Estimates, from a fitted model

compound | ML-estimated volume per atom V₀ [Å³]
Ag2SF6: 14.7
KScSi2O6: 12.7
Li4Ga6Se11: 23
Ag44As23Ca7: 19.4
TlAgPdSe3: 24
VH6SeO8: 10.1
LiCdAsO4: 12.4
TeSPOH5: 15.6